Estimates, from a fitted model

The ML-estimated heat of formation of AlI takes the value -0.53 eV per atom.
The ML-estimated heat of formation of Fe$_4$CO$_4$ takes the value -1.30 eV per atom.
The ML-estimated heat of formation of Gd$_4$Se$_3$N$_2$ [#15] takes the value -2.01 eV per atom.
The ML-estimated heat of formation of La5P4 [Pnma] takes the value -1.66 eV per atom.
The ML-estimated heat of formation of KTiS$_2$ takes the value -1.68 eV per atom.
The ML-estimated heat of formation of Zn$_3$P takes the value -0.01 eV per atom.
The ML-estimated heat of formation of Sn$_2$PtS$_6$ takes the value -0.38 eV per atom.
The ML-estimated heat of formation of Ba$_3$CeTe$_3$O$_{11}$ takes the value -2.37 eV per atom.